# Machine-learning estimates (not calculations)

amorphous Te₅₈S₃₀As₉Ge₃
functional: ML-r2SCAN+D3
remark: a learned potential made the glass
energy of formation (E_form): 0.05 eV atom⁻¹

amorphous Y₀.₅₅Te₀.₄Ti₀.₀₅O₁.₃₄N₀.₂₆
functional: ML-r2SCAN
remark: a learned potential made the glass
energy of formation (E_form): -2.45 eV atom⁻¹

amorphous Ga₅₈Se₁₉Te₁₆Si₇
functional: ML-r2SCAN+D3
remark: a learned potential made the glass
energy of formation (E_form): -0.32 eV atom⁻¹

amorphous Ta₂O₅-SiO₂-La₂O₃ (molar ratio 30.7:54:15.3)
functional: ML-r2SCAN
remark: a learned potential made the glass
energy of formation (E_form): -3.12 eV atom⁻¹

amorphous Al52Mg37La8Ta3 oxide
functional: ML-r2SCAN
remark: a learned potential made the glass
energy of formation (E_form): -3.09 eV atom⁻¹

amorphous Sc₂O₃-SiO₂-La₂O₃ (molar ratio 52:37.4:10.6)
functional: ML-r2SCAN
remark: a learned potential made the glass
energy of formation (E_form): -3.47 eV atom⁻¹

amorphous As₈₀S₉Ge₇Ga₄
functional: ML-r2SCAN+D3
remark: a learned potential made the glass
energy of formation (E_form): -0.02 eV atom⁻¹

amorphous Si₀.₆₈Al₀.₂₆Y₀.₀₆O₁.₃₆N₀.₃₂
functional: ML-r2SCAN
remark: a learned potential made the glass
energy of formation (E_form): -2.60 eV atom⁻¹

amorphous Sc₀.₅₈Ta₀.₃₂La₀.₁O₀.₉₁N₀.₆₁
functional: ML-r2SCAN
remark: a learned potential made the glass
energy of formation (E_form): -2.48 eV atom⁻¹

amorphous Si92Sc8 oxynitride with 40% N
functional: ML-r2SCAN
remark: a learned potential made the glass
energy of formation (E_form): -2.12 eV atom⁻¹

amorphous Al₂O₃-SiO₂-La₂O₃ (molar ratio 32.4:62.1:5.5)
functional: ML-r2SCAN
remark: a learned potential made the glass
energy of formation (E_form): -3.08 eV atom⁻¹

amorphous Y₂O₃-Al₂O₃-Sc₂O₃ (22 mol% Al₂O₃ and 9 mol% Sc₂O₃, balance Y₂O₃)
functional: ML-r2SCAN
remark: a learned potential made the glass
energy of formation (E_form): -3.47 eV atom⁻¹

amorphous Se₃₅Sb₃₁Te₂₂Si₁₂
functional: ML-r2SCAN+D3
remark: a learned potential made the glass
energy of formation (E_form): -0.15 eV atom⁻¹

amorphous As17S53Te30
functional: ML-r2SCAN+D3
remark: a learned potential made the glass
energy of formation (E_form): 0.05 eV atom⁻¹

amorphous S₄₅Se₃₁Ge₁₃As₁₁
functional: ML-r2SCAN+D3
remark: a learned potential made the glass
energy of formation (E_form): -0.09 eV atom⁻¹

amorphous Se₅₁Ge₃₀As₁₉
functional: ML-r2SCAN+D3
remark: a learned potential made the glass
energy of formation (E_form): -0.10 eV atom⁻¹